{"formula": "monoclinic YFe2Si", "sg": "No. 8", "xc": "ML-r2SCAN meta-GGA", "charge-current spin polarization Pj [%]": 40}
{"formula": "MgIn4Cu8Ag5", "sg": "Imm2", "xc": "ML-r2SCAN meta-GGA", "charge-current spin polarization Pj [%]": 24}
{"formula": "rhombohedral V9Zr4", "sg": "No. 166", "xc": "ML-r2SCAN meta-GGA", "charge-current spin polarization Pj [%]": 4}
{"formula": "MnTiSe4", "sg": "P2/m", "xc": "ML-r²SCAN+rVV10", "charge-current spin polarization Pj [%]": 68}
{"formula": "monoclinic InNiAg2F8", "sg": "No. 10", "xc": "ML-r²SCAN+U", "charge-current spin polarization Pj [%]": 98}
{"formula": "hexagonal RhIr3Mo4Fe2Nb8", "sg": "No. 194", "xc": "ML-r2SCAN meta-GGA", "charge-current spin polarization Pj [%]": -4}
{"formula": "cubic CoMnLiGe", "sg": "No. 216", "xc": "ML-r2SCAN meta-GGA", "charge-current spin polarization Pj [%]": 99}
{"formula": "tetragonal Ga2Ni4MnCo", "sg": "No. 122", "xc": "ML-r2SCAN meta-GGA", "charge-current spin polarization Pj [%]": 79}
{"formula": "rhombohedral Ga2Ir5W2", "sg": "No. 166", "xc": "ML-r2SCAN meta-GGA", "charge-current spin polarization Pj [%]": 10}
{"formula": "orthorhombic Rh2Ru3Ti3", "sg": "No. 47", "xc": "ML-r2SCAN meta-GGA", "charge-current spin polarization Pj [%]": 0}
{"formula": "hexagonal IrBi2Zr2Dy4", "sg": "No. 189", "xc": "ML-r²SCAN+rVV10", "remark": "4f moments left out", "charge-current spin polarization Pj [%]": 14}
{"formula": "monoclinic Pd3Ni4Co2", "sg": "No. 12", "xc": "ML-r2SCAN meta-GGA", "charge-current spin polarization Pj [%]": 60}
{"formula": "monoclinic Au6InV9Nb5Mg9", "sg": "No. 12", "xc": "ML-r2SCAN meta-GGA", "charge-current spin polarization Pj [%]": 2}
{"formula": "Hf3Cu5", "sg": "P4/mmm", "xc": "ML-r2SCAN meta-GGA", "charge-current spin polarization Pj [%]": -8}
{"formula": "monoclinic NiCo2La8", "sg": "No. 8", "xc": "ML-r2SCAN meta-GGA", "charge-current spin polarization Pj [%]": 4}
{"formula": "tetragonal In9VNbTa", "sg": "No. 123", "xc": "ML-r2SCAN meta-GGA", "charge-current spin polarization Pj [%]": -13}
{"formula": "monoclinic Mg2RuLa4", "sg": "No. 12", "xc": "ML-r2SCAN meta-GGA", "charge-current spin polarization Pj [%]": 3}
{"formula": "Ba6NiZn", "sg": "R-3", "xc": "ML-r2SCAN meta-GGA", "charge-current spin polarization Pj [%]": 2}
{"formula": "MgMn5Hf4", "sg": "P4/mmm", "xc": "ML-r2SCAN meta-GGA", "charge-current spin polarization Pj [%]": 31}
{"formula": "BaCu4Ag", "sg": "Cmmm", "xc": "ML-r2SCAN meta-GGA", "charge-current spin polarization Pj [%]": 4}
{"formula": "hexagonal Ru3Fe4Mn2Sc11", "sg": "No. 174", "xc": "ML-r2SCAN meta-GGA", "charge-current spin polarization Pj [%]": 11}
{"formula": "AtCo3O8", "sg": "F222", "xc": "ML-r²SCAN+U+rVV10", "charge-current spin polarization Pj [%]": -21}
{"formula": "cubic AgNi8Ba3", "sg": "No. 229", "xc": "ML-r2SCAN meta-GGA", "charge-current spin polarization Pj [%]": 18}
{"formula": "Sr2YCu3O7", "sg": "Pmmm", "xc": "ML-r2SCAN meta-GGA", "charge-current spin polarization Pj [%]": 11}